Estimates for ideal, clean interfaces

Task: estimate the ML-r2SCAN+rVV10 result for LaPt₂(100)/Au(100).
Answer: interfacial work of separation 3.1 J m⁻²

Q: What does ML-r2SCAN+rVV10 give for Pt(100)/Ta₂GaC(0001)?
A: The interfacial work of separation is 7 J m⁻².

Q: What does ML-r2SCAN+rVV10 give for P63mc CdS(10-10) on Fm-3m CaS(100)?
A: The interfacial work of separation is 0.5 J m⁻².

Task: estimate the ML-r2SCAN+rVV10 result for P42/mnm MgF2(101) on C2/c ZnSiO3(100).
Answer: interfacial work of separation 0.9 J m⁻²

Q: What does ML-r2SCAN+rVV10 give for Zr₃O(112̄3)/InGaAs₂(100) [zincblende (110)] (remark: this method failed a lab check: work of separation)?
A: The interfacial work of separation is 2.4 J m⁻².

Task: estimate the ML-r2SCAN+rVV10 result for Cu₂GeTe₃(010)/TaNi₂(112).
Answer: interfacial work of separation 2.5 J m⁻²

Q: What does ML-r2SCAN+rVV10 give for Y₃Ge₅(001)/KF(100) (remark: this method failed a lab check: work of separation)?
A: The interfacial work of separation is 0.2 J m⁻².

Q: What does ML-r2SCAN+rVV10 give for Fm-3m RbH(110) on Fd-3m ZnRh2O4(100)?
A: The interfacial work of separation is 2.3 J m⁻².